Surrogate-model predictions

D0a TaNi₃(001) deposited on hexagonal zirconium(101̄0) by ML-predicted r²SCAN+rVV10 → ideal work of separation (W_sep) 4.51 J m-2
tetragonal zirconia(101) deposited on rhombohedral KSmS₂(0001) by ML-predicted r²SCAN+rVV10 → ideal work of separation (W_sep) 0.27 J m-2
cubic SiC₂N₄(100) deposited on cubic germanium(100) by ML-predicted r²SCAN+rVV10 → ideal work of separation (W_sep) 1.39 J m-2
TiAl-terminated Ti₃AlC(001) with a CuAu(101) overlayer by ML-predicted r²SCAN+rVV10 (remark: this method has passed no lab check, and failed one on pairs that react) → separation work 2.97 J m-2
fcc gold(110) deposited on cubic vanadium nitride (100) by ML-predicted r²SCAN+rVV10 → ideal work of separation (W_sep) 1.46 J m-2
P4/mmm MnAl(001) on R-3m TlBiS2(10-14) by ML-predicted r²SCAN+rVV10 (remark: this method failed a lab check: work of separation) → ideal work of separation (W_sep) 2.06 J m-2
C15 ScNi₂(111) deposited on hcp osmium(0001) by ML-predicted r²SCAN+rVV10 → ideal work of separation (W_sep) 5.19 J m-2
hexagonal titanium(101̄1) deposited on hexagonal SrPd₅(101̄0) by ML-predicted r²SCAN+rVV10 → ideal work of separation (W_sep) 5.13 J m-2
rhombohedral nickel(II) sulfide (112̄0) deposited on cubic yttrium monoselenide (100) by ML-predicted r²SCAN+rVV10 → ideal work of separation (W_sep) 1.93 J m-2
Im-3m W(110) on P-6m2 TaN(10-11) by ML-predicted r²SCAN+rVV10 → ideal work of separation (W_sep) 4.74 J m-2
cubic niobium monoxide (100) deposited on tetragonal titanium aluminide (110) by ML-predicted r²SCAN+rVV10 → ideal work of separation (W_sep) 3.36 J m-2
F-43m GaAs(100) on R-3m NaYS2(10-14) by ML-predicted r²SCAN+rVV10 → ideal work of separation (W_sep) 0.78 J m-2
rhombohedral indium fluoride (0001) deposited on orthorhombic disilicon dinitride oxide (010) by ML-predicted r²SCAN+rVV10 → ideal work of separation (W_sep) 1.76 J m-2
tetragonal hafnium dihydride (101) deposited on tetragonal Hf₅Te₄(110) by ML-predicted r²SCAN+rVV10 → ideal work of separation (W_sep) 1.19 J m-2
A15 Nb₃Au(100) deposited on C15 YNi₂(100) by ML-predicted r²SCAN+rVV10 → ideal work of separation (W_sep) 4.2 J m-2
bcc chromium(111) deposited on rhombohedral bismuth selenide (0001) by ML-predicted r²SCAN+rVV10 (remark: this method failed a lab check: work of separation) → ideal work of separation (W_sep) 2.26 J m-2